Estimates, from a fitted model

# ML-estimated lattice constant c [angstroms]; ML-estimated enthalpy of formation [eV/atom]
Lu$_2$Be$_2$GeO$_7$ [P$\bar{4}$2$_1$m, No. 113]: 5.21, -3.18
EuZnSbO [P4/nmm]: 10.88, -1.67
Eu3Al5 [P63/mmc]: 10.31, -0.41
Mg(GaH$_4$)$_2$ [P$\bar{3}$m1, No. 164]: 6.26, 0.00
Mn$_6$CuSb$_2$ [P$\bar{6}$2m, No. 189]: 4.296, -0.08
Zn$_{0.03}$Cd$_{0.97}$S [P6$_3$mc, No. 186]: 8.04, -0.79
Ti$_2$AsC [P6$_3$/mmc, No. 194]: 12.60, -1.02
Sr$_3$FeRhO$_6$ [R$\bar{3}$c, No. 167]: 10.82, -2.40
NaTe$_2$N$_3$O$_9$ [P6$_3$/mmc, No. 194]: 14.21, -0.63
La3Mo(BrN2)3 [P63/m]: 7.38, -1.32
Li2CuGe2 [I41/amd]: 12.35, -0.26
CaCo1.4175Ir0.4489Ru0.0236As2 [I4/mmm]: 11.53, -0.65
Ca$_{0.99}$Lu$_{0.01}$ [P6$_3$/mmc, No. 194]: 8.86, -0.03
YNiSn2 [P4/nmm]: 7.29, -0.65
Mg1.37Pd0.63 [P4/mmm]: 6.62, -0.50
Al$_2$HgO$_4$ [I$\bar{4}$, No. 82]: 7.90, -2.54
MnInMoC [P6$_3$/mmc, No. 194]: 15.20, -0.05
Ca$_2$S$_{12}$As$_7$ [P$\bar{6}$, No. 174]: 8.60, -0.59
Pt$_2$Rh$_3$Si [P6$_3$/mmc, No. 194]: 6.98, -0.43
ErNiH$_5$ [P4/mmm, No. 123]: 6.18, -0.37
GdIrSi [P4/nmm, No. 129]: 4.871, -1.05
Cs$_3$Ru$_2$V$_{10}$O [I4/mmm, No. 139]: 9.32, -0.27
CaPd2As1.4Te0.6 [I4/mmm]: 11.56, -0.80
V$_2$P$_{0.46}$As$_{0.54}$C [P6$_3$/mmc, No. 194]: 11.88, -0.65